ML estimates for possibly hypothetical materials.

We ran ML-r²SCAN on NaCrSiO4 in I-4 (at 300 K) and found that its monoisotopic lattice thermal conductivity is 6 W m-1 K-1. We ran ML-r²SCAN on LaMg4Ru in Pmma and found that its plasma frequency ωp is 3.2 eV.